Throughout this document, values are a machine-learned model's estimates of what the named functional would produce, not calculations or measurements. Some random noise has been added.

The binding energy (positive if they attract) (between neutral defects) for a N–Mn defect pair (Nᵢ–Mnᵢ) in zinc-blende SiGe (F4̄3m, an ordered alloy), according to estimated HSE06, is 1.9 eV.
Estimated HSE06 | a cluster of four S substituted next to a vacancy in germanium (Ge) after capturing a single lithium interstitial (remark: all defects neutral) | interstitial trapping energy | 1.83 eV
Estimated HSE06 predicts the overall cluster binding energy (all species neutral, positive when more stable than the fully separated parts) for a single MgSeV defect in diamond-cubic Ge (Fd-3m) to be 4.0 eV.
Modelling Mn on Si's site next to Zn on Si's site in diamond cubic Si (Fd-3m) with estimated HSE06, one finds that the E_bind (neutral pair from neutral constituents, positive = bound) is about 0.4 eV.
In the case of the (Co_Si + Cᵢ) complex in zinc-blende Si₀.₅Ge₀.₅ (ordered alloy), the binding energy (positive = bound) for neutral pair from neutral constituents from estimated HSE06 is 1.89 eV.
If estimated HSE06 is used for In on Ge's site next to Ta on Ge's site in diamond-cubic Ge (Fd-3m), the resulting association energy (neutral defects, energy released on pairing) is 0.2 eV.
